ML estimates for materials that may not exist (not first-principles results):

| Formula | Space group | Case | Functional | Remark | Result |
|---|---|---|---|---|---|
| Be(0001) on TiO2-ended SrTiO3(001) (cubic perovskite structure) | - | - | ML-r2SCAN+rVV10 | this method failed a lab check | separation work 1.04 J m-2 |
| CaTe | Fm-3m | (100) surface, from the bulk band edges | ML-r2SCAN+rVV10 | - | ionization potential (IP) 4.81 eV |
| monolayer PtTe₂/Mo (111) interface | - | - | ML-r2SCAN+rVV10 with HSE06 band edges | this method failed a lab check | electron barrier height 1.14 eV |
| CdGa6As5P3 | Pccm | temperature: 300 | ML-r2SCAN+rVV10 | - | mean κ_lat at room temperature with no phonon–isotope scattering (r2SCAN phonon BTE) 7.2 W/(m K) |
| Mn₅Ge₃ (0001)/AlN (112̄0) | - | - | ML-r2SCAN+rVV10 | this method failed a lab check | ideal work of separation (W_sep) 1.78 J m-2 |
| InₓGa₁₋ₓP (x = 0.0625)/Al₀.₁₂₅Ga₀.₈₇₅As₀.₂₅P₀.₇₅ heterojunction on InP(001) | - | - | ML-HSE06 with spin–orbit coupling | this method failed a lab check | barrier height for electrons going from In₀.₀₆₂₅Ga₀.₉₃₇₅P to Al₀.₁₂₅Ga₀.₈₇₅As₀.₂₅P₀.₇₅ 0.05 eV |
| CsI₃O₈ | P4̄ | - | ML-HSE06 hybrid DFT | - | predicted energy band gap 4.55 eV |
| (130)-oriented Hf₃AlC surface | Cmcm | - | ML-DFT (PBEsol) | - | electron work function 4.05 eV |